| Formula | Space group | Theory | Direct absorption edge (α = 1 μm⁻¹) [eV] |
|---|---|---|---|
| Ac₃SbO₃ | C2/m | ML-r2SCAN shifted to the HSE06 gap | 1.53 |
| BaGe₃F₉ | Cc | ML-r2SCAN shifted to the HSE06 gap | 3.88 |
| P24H14O4 | P-1 | ML-r2SCAN+rVV10 shifted to the HSE06 gap | 2.83 |
| Ca₂ZrGe₂Se₃O₁₅ | C2 | ML-r2SCAN shifted to the HSE06 gap | 5.21 |
| Ba₂Mn₂AlCl₁₁ | P3₂ | ML-r2SCAN+U shifted to the HSE06 gap | 5.45 |
| NaBa₂Mn₂Si₅O₁₄(OH) | P1̄ | ML-r2SCAN+U shifted to the HSE06 gap | 5.65 |
| GeCrVO₆ | P4₂nm | ML-r2SCAN+U shifted to the HSE06 gap | 2.06 |
| CuNiAs₄O₁₂ | C2 | ML-r2SCAN+U shifted to the HSE06 gap | 4.02 |